{"compound": "Ca2TaMoO6", "space_group": "P21/m", "method": "ML-r²SCAN+U", "C66 [GPa]": 86.7}
{"compound": "ScAgGa", "space_group": "C2/m", "method": "ML-r2SCAN", "C66 [GPa]": 47.6}
{"compound": "Mn2Zn6Cu", "space_group": "Fmmm", "method": "ML-r2SCAN", "C66 [GPa]": 64.2}
{"compound": "Ti4CBi2", "space_group": "I4/mcm", "method": "ML-r2SCAN", "C66 [GPa]": 50.9}
{"compound": "Be3Nb8VO24", "space_group": "P42/mnm", "method": "ML-r²SCAN+U", "C66 [GPa]": 140.4}
{"compound": "Ti3V4Mo2", "space_group": "C2/m", "method": "ML-r2SCAN", "C66 [GPa]": 50.8}
{"compound": "K5Na4Li6Ni6Ge4O20", "space_group": "P21/m", "method": "ML-r²SCAN+U", "C66 [GPa]": 37.0}
{"compound": "Zr3S5", "space_group": "P1", "method": "ML-r2SCAN", "C66 [GPa]": 44.3}
{"compound": "NbFeCoPt", "space_group": "Pmma", "method": "ML-r2SCAN", "C66 [GPa]": 142.0}
{"compound": "La25In3Cu20Sn2", "space_group": "P4/mmm", "method": "ML-r2SCAN", "C66 [GPa]": 23.2}
{"compound": "YRh2Co3", "space_group": "Cmmm", "method": "ML-r2SCAN", "C66 [GPa]": 56.5}
{"compound": "BaHf3Ga5Ru3", "space_group": "P4/mmm", "method": "ML-r2SCAN", "C66 [GPa]": 69.2}
{"compound": "Y3MnNb6Ge8", "space_group": "I-4m2", "method": "ML-r2SCAN", "C66 [GPa]": 96.3}
{"compound": "Ca8PdCo2Au", "space_group": "P2/m", "method": "ML-r2SCAN", "C66 [GPa]": 18.6}
{"compound": "Y2Pt2Cd", "space_group": "Immm", "method": "ML-r2SCAN", "C66 [GPa]": 50.3}
{"compound": "hurlbutite (CaBe2(PO4)2)", "method": "ML-r2SCAN", "C66 [GPa]": 57.0}